Rough figures, taken from calculations and perturbed at random.

The approximate HSE data give the binding energy (positive if they attract) (Fermi level at the host's own trapped hole's level) for the Ca–C complex (Ca_{Ga}–C_{O}) in beta-Ga₂O₃ (C2/m) (remark: the host may rearrange around C_O–Ca_Ga(+3); C_O–Ca_Ga(+3) may not be converged; C_O(+5) may not be converged) as 0.2 eV.
Note on the vacancy–vacancy complex (Va_{O}–Va_{O}) in rhombohedral AlLaO₃ (R3̄c): binding energy (positive if they attract) (v_O(+1) + v_O(+1) → v_O–v_O(+2)) with approximate PBE0 is about 0.14 eV.
In approximate HSE, the binding energy (positive if they attract) (La_Zr(0) + Y_Hf(0) → La_Zr–Y_Hf(0)) associated with the Y–La complex (Y_{Hf}–La_{Zr}) in ZrHfO₄ (Pc, modeled as an ordered alloy) is about 0.58 eV.
Using approximate HSE, we find that the binding energy (positive if they attract) (Fermi level at the host's own trapped hole's level) for the F–O complex (Fᵢ–O_{F}) in cubic CaF₂ (remark: O_F–F_i(+2) has rearranged away from the named sites; the host may rearrange around O_F(+2); the host may rearrange around F_i(+1)) is about 0.7 eV.
The predicted binding energy (positive if they attract) (Se_As(+1) + v_Ga(-1) → Se_As–v_Ga(0)) for Se on As's site next to a vacancy of Ga in zinc-blende GaAs (F-43m) (remark: v_Ga can rearrange into a lower defect), using approximate r²SCAN, is 0.74 eV.
Result for C on O's site next to C on O's site in monoclinic HfO2 (P21/c) (remark: a level of C_O–C_O may be missing), approximate HSE level, binding energy (positive if they attract) (C_O(+1) + C_O(+1) → C_O–C_O(+2)): 6.4 eV.
In this work, the binding energy (positive if they attract) (Al_Si(0) + Y_Zr(-1) → Al_Si–Y_Zr(-1)) for the Y–Al complex (Y_{Zr}–Al_{Si}) in zircon (ZrSiO₄) at the approximate HSE level is about -0.1 eV.
